Surrogate-model predictions

- tetragonal Tb₂O₂Te(103)/tetragonal InGaAs₂(100) [zincblende (110)] interface: ML-estimated r²SCAN+rVV10 ideal work of separation 0.64 J/m^2